Properties predicted by machine learning for known or invented materials.

When an amorphous Ta2Ti2O9/GaN gate stack is calculated with ML-r²SCAN with hybrid band edges (remark: a learned potential made the glass; this method failed a lab check), the ΔE_c (insulator relative to the semiconductor) is 0.9 eV.
When a-Sn0.54In0.21Al0.17W0.08O1.89 is calculated with ML-r²SCAN+rVV10 (remark: a learned potential made the glass), the density (d) is 6.3 g/cm³.
When substitutional iron on the calcium site in orthorhombic dicalcium stannide is calculated with ML-r²SCAN with HSE06 band edges (remark: further charges may be stable), the acceptor level (0/-) above E_v is 0.2 eV.
When monoclinic NaCa2Y2AsS4 (C2/m, No. 12) is calculated with ML-r²SCAN+rVV10, the shear modulus of elasticity is 43 GPa.
When trigonal Rh2ZnGe2 (P-3m1, No. 164) is calculated with ML-r²SCAN (remark: without LO-TO splitting), the highest Γ-point phonon frequency is 244 cm⁻¹.
When a neutral Pd vacancy in SrPd4Te2 (P42/mnm) (Pd-rich) is calculated with ML-r²SCAN, the E_form is 0.5 eV.
We ran ML-r²SCAN+rVV10 on monoclinic CsPHSe3(201) (C2/m, No. 12) and found that its IP is 4.9 eV.
We ran ML-RPBE on tetragonal ZrSeF(110) (P4/mmm, No. 123) and found that its DFT (RPBE) adsorption energy for N* is 0.5 eV.
When a film of Sc on amorphous Al2O3, with 2 interfacial O atoms per nm² is calculated with ML-r²SCAN (remark: a learned potential made the glass), the unrelaxed work of separation is 4.2 J/m^2.
We ran ML-r²SCAN+rVV10 with HSE06 band edges on LuIr2(100) (Fd-3m) on top of BeSe(110) (F-43m) (remark: this method failed a lab check) and found that its n-type Schottky barrier height is 1.6 eV.
We ran ML-HSE06 + SOC on Ga0.75In0.25As/Al0.125Ga0.875As0.8125Sb0.1875, (001) orientation, at the in-plane lattice constant of InAs0.875P0.125 (remark: this method failed a lab check) and found that its conduction-band offset (second layer minus the first layer) is 0.3 eV.
We ran ML-r²SCAN on Cu and V on each other's sites in Cu3V2O8 (P-1) (charge: 0) and found that its energy required to interchange two atoms on nearby lattice sites is 2.8 eV.
We ran ML-r²SCAN+D3 on a-As24Se15Te61 (remark: a learned potential made the glass) and found that its formation energy per atom is 0.1 eV per atom.
We ran ML-r²SCAN+rVV10 on ZnS(110) (F-43m) grown on LaN(100) (Fm-3m), lattice match 2 (remark: this method failed a lab check) and found that its ideal work of separation is 0.9 J/m^2.
When double-layer TaNi2Se3 is calculated with ML-r²SCAN+rVV10 (remark: this method failed a lab check), the W_sep is 0.34 J/m^2.
When the Co–Te antisite pair in triclinic Sr2CoTeO6 (P-1, No. 2) (charge: 0) is calculated with ML-r²SCAN+U, the energy required to interchange two atoms on nearby lattice sites is 2.9 eV.
When the (100) surface of MgAl2Se4 (Fd-3m) is calculated with ML-r²SCAN, the E_surf is 0.4 J/m^2.
When tetragonal Co11La (P4/mmm, No. 123) is calculated with ML-r²SCAN, the bulk modulus is 148 GPa.
When Na2HgO2(001) (I4/mmm) grown on SrF2(110) (Fm-3m) is calculated with ML-r²SCAN+rVV10 (remark: this method failed a lab check), the ideal work of separation is 0.5 J/m^2.
When Na10GaFeO8 (P-42m) is calculated with ML-r²SCAN, the electron effective mass m* is 0.5 m₀.
We ran ML-r²SCAN on CdTe (F-43m) and found that its mean κ_lat at room temperature with no phonon–isotope scattering (r2SCAN phonon BTE) is 6 W/mK.
We ran ML-r²SCAN+rVV10 on the (100) surface plane of orthorhombic SeOF2 (seleninyl difluoride) (Pca2_1, No. 29) and found that its IP is 8.5 eV.
We ran ML-r²SCAN on monoclinic Hf2CuSi (P2_1/m, No. 11) and found that its plasma frequency is 3.7 eV.
We ran ML-r²SCAN+rVV10 on tetragonal Na2AgSn2 (I4_1/amd, No. 141) and found that its bulk modulus is 38 GPa.
When double-layer Ti2PS2 is calculated with ML-r²SCAN+rVV10 (remark: this method failed a lab check), the W_sep is 0.37 J/m^2.
We ran ML-r²SCAN+rVV10 on a ZrSiS contact to 1L WSSe (Se side down) and found that its unrelaxed work of separation W_sep is 0.3 J/m^2.
We ran ML-HSE on tetragonal Sr2BeN2 (I4/mmm, No. 139) and found that its estimated band gap is 1.9 eV.
We ran an ML model of a dielectric-dependent hybrid + SOC on PbSn0.5Hf0.5O3/Pb0.5Sr0.5TiO3, (001) orientation, at the in-plane lattice constant of SrSnO3 (remark: this method failed a lab check) and found that its valence-band offset (first layer minus the second layer) is -0.2 eV.
When cubic Sb(SO4)F3 (P2_13, No. 198) is calculated with ML-r²SCAN+rVV10 and HSE06, the total (electronic + ionic) dielectric constant is 4.9.
We ran ML-r²SCAN on crystalline W3ZrN4 on amorphous HfO2 with 2 O/nm² between them (remark: a learned potential made the glass; this method failed a lab check) and found that its EWF is 4.9 eV.
We ran ML-RPBE on orthorhombic InAsPo(001) (Pnma, No. 62) and found that its DFT (RPBE) adsorption energy for C* is 4.4 eV.
When triclinic MgZrB2O6 (P1, No. 1) is calculated with ML-r²SCAN+U, the electron effective mass m* is 4 m₀.